Estimates for ideal, clean interfaces

{"compound": "Nb₃Pt(111) (Pm3̄n)/YH₂(111) (Fm3̄m) interface", "method": "estimated r²SCAN+rVV10", "work of interfacial separation [J/m^2]": 2.7}
{"compound": "P63/mmc Be(0001) on P6/mmm LaZn5(10-10)", "method": "estimated r²SCAN+rVV10", "work of interfacial separation [J/m^2]": 2.5}
{"compound": "HfGe₂(001) (Cmcm)/PtSe₂(0001) (P3̄m1) interface", "method": "estimated r²SCAN+rVV10", "work of interfacial separation [J/m^2]": 0.8}
{"compound": "VNi₃(001) (I4/mmm)/Ni₂Si(001) (Pnma) interface", "method": "estimated r²SCAN+rVV10", "work of interfacial separation [J/m^2]": 4.8}
{"compound": "RbPrSe₂(0001) (R3̄m)/CuI(111)B (F4̄3m) interface", "method": "estimated r²SCAN+rVV10", "work of interfacial separation [J/m^2]": 0.5}
{"compound": "Fm-3m Rb2O(110) on Immm Li2PdO2(001)", "method": "estimated r²SCAN+rVV10", "work of interfacial separation [J/m^2]": 0.9}
{"compound": "MgPd(100) (Pm3̄m)/BaNiF₆(101̄0) (R3̄m) interface", "method": "estimated r²SCAN+rVV10", "remark": "this method failed a lab check: work of separation", "work of interfacial separation [J/m^2]": 4.3}
{"compound": "RbDyO₂(0001) (R3̄m)/SrZrO₃(010) (Pnma) interface", "method": "estimated r²SCAN+rVV10", "work of interfacial separation [J/m^2]": 0.4}